Neural-network predictions for real and hypothetical materials:

With ML-r2SCAN+U, we obtain for RbI₃O₉ (space group P1̄, triclinic) a predicted band gap of 3.12 eV.
Calculations on the lanthanum bismuth oxide LaBiO₃ (space group Pnma, orthorhombic) with ML-r2SCAN yield a predicted band gap of 3.08 eV.
Calculations on the zirconium selenide Zr₂Se (space group P6₃/mmc, hexagonal) with ML-r2SCAN+rVV10 yield a predicted band gap of 0.00 eV.
With ML-r2SCAN, we obtain for AsZr₃N₅ (space group C2/m, monoclinic) a predicted band gap of 0.91 eV.
Calculations on the radium hafnium niobium oxide RaHfNb₂O₈ (space group C2/m, monoclinic) with ML-r2SCAN yield a predicted band gap of 4.69 eV.
With ML-r2SCAN, we obtain for GaB₂P₂N (space group P3m1, trigonal) a predicted band gap of 0.80 eV.
Calculations on the Ti-Zn-Sc compound Ti₅Zn₂Sc₅ (space group I4/mmm, tetragonal) with ML-r2SCAN yield a predicted band gap of 0.00 eV.
With ML-r2SCAN+U, we obtain for InVF4 (space group C2/c) a predicted band gap of 1.10 eV.
With ML-r2SCAN, we obtain for the Pr-Sr-In compound Pr₃SrIn (space group C2/m, monoclinic) (remark: 4f levels left out) a predicted band gap of 0.00 eV.
Calculations on LaAlAs2 (space group Cmc21) with ML-r2SCAN yield a predicted band gap of 0.45 eV.
With ML-r2SCAN, we obtain for Ni2AsPPd2Se6 (space group P-3m1) a predicted band gap of 0.00 eV.
With ML-r2SCAN, we obtain for SrZn₄SbPd₂Pt₂ (space group Fmmm, orthorhombic) a predicted band gap of 0.00 eV.